# A fitted model's guesses for possibly hypothetical materials (not first-principles results)

Calculations on monoclinic Hf4SrBa2N2 (P21/c) with ML-r2SCAN yield a bulk modulus B of 39.1 GPa.
Calculations on SrMg2F6 (Pnma) with ML-r2SCAN yield a bulk modulus B of 80 GPa.
With ML-r2SCAN, we obtain for monoclinic RhCaAg2O4 (P2/m) a bulk modulus B of 123 GPa.
Calculations on monoclinic Ti3Se2S2 (C2/m) with ML-r2SCAN yield a bulk modulus B of 75 GPa.
With ML-r2SCAN, we obtain for orthorhombic RhScB3 (Cmcm) a bulk modulus B of 233 GPa.
Calculations on orthorhombic ZnPt4Y2Sb3 (Pmma) with ML-r2SCAN yield a bulk modulus B of 123 GPa.
Calculations on orthorhombic Cu5Sr2 (Pmmn) with ML-r2SCAN yield a bulk modulus B of 52 GPa.
With ML-r²SCAN+U+rVV10, we obtain for triclinic SnSb2F12 (P-1) a bulk modulus B of 24.0 GPa.
Calculations on hexagonal Ca4ZnN3 (P63/mmc) with ML-LDA yield a bulk modulus B of 69 GPa.
With ML-r2SCAN, we obtain for orthorhombic Al5GaPd6 (Immm) a bulk modulus B of 169 GPa.
Calculations on tetragonal Ti3Si2NiC (I4/mcm) with ML-r2SCAN yield a bulk modulus B of 182 GPa.
With ML-r²SCAN+rVV10, we obtain for CaAlGaTe2S2 (Cccm) a bulk modulus B of 33.7 GPa.
With ML-r²SCAN+U, we obtain for triclinic Cr3Fe3NaO12 (P1) a bulk modulus B of 83 GPa.
With ML-r²SCAN+rVV10, we obtain for monoclinic SnGaCa2P (P21/m) a bulk modulus B of 40.8 GPa.
With ML-r2SCAN, we obtain for orthorhombic PtRuLa2Sb4 (Amm2) a bulk modulus B of 88 GPa.
Calculations on tetragonal Cr4MnTi12Hf3 (I4/m) with ML-r2SCAN yield a bulk modulus B of 104 GPa.